Surrogate-model predictions

ML-predicted r²SCAN+rVV10 predicts that a TiIr3 (100) (Pm-3m)/ZnAl2Se4 (100) (I-4) stack (remark: this method failed a lab check: work of separation) has a work of separation of 2.34 J/m2.

ML-predicted r²SCAN+rVV10 predicts that a MgGeP2 (101) (I-42d)/AgGaS2 (101) (I-42d) stack has a work of separation of 1.13 J/m2.

ML-predicted r²SCAN+rVV10 predicts that a BP (110) (F-43m)/PbSe (100) (Fm-3m) stack has a work of separation of 0.52 J/m2.

ML-predicted r²SCAN+rVV10 gives a NbO (100) (Pm-3m)/Ag3PS4 (100) (Pmn21) stack (remark: this method failed a lab check: work of separation) a work of separation of 2.46 J/m2.

ML-predicted r²SCAN+rVV10 gives an YPd3 (110) (Pm-3m)/Cr2AlC (10-10) (P63/mmc) stack a work of separation of 2.59 J/m2.

ML-predicted r²SCAN+rVV10 gives a Rh (111) (Fm-3m)/Na (110) (Im-3m) stack a work of separation of 1.64 J/m2.

ML-predicted r²SCAN+rVV10 gives P63/mmc La(0001) on P-62m TaN(10-10) a work of separation of 3.41 J/m2.

ML-predicted r²SCAN+rVV10 gives a Hf (10-10) (P63/mmc)/Co2Al9 (011) (P21/c) stack a work of separation of 3.77 J/m2.

ML-predicted r²SCAN+rVV10 predicts that a CuTe (001) (Pmmn)/Er2O2Se (0001) (P-3m1) stack (remark: this method failed a lab check: work of separation) has a work of separation of 0.3 J/m2.

ML-predicted r²SCAN+rVV10 predicts that R-3m PtTe(0001) on P42/nmc ZrO2(001) (remark: this method failed a lab check: work of separation) has a work of separation of 0.38 J/m2.

ML-predicted r²SCAN+rVV10 gives a MoP2 (010) (Cmc21)/KHgF3 (100) (Pm-3m) stack (remark: this method failed a lab check: work of separation) a work of separation of 1.47 J/m2.

ML-predicted r²SCAN+rVV10 gives a Ta2N (10-10) (P-31m)/GaF3 (01-12) (R-3c) stack (remark: this method failed a lab check: work of separation) a work of separation of 2.16 J/m2.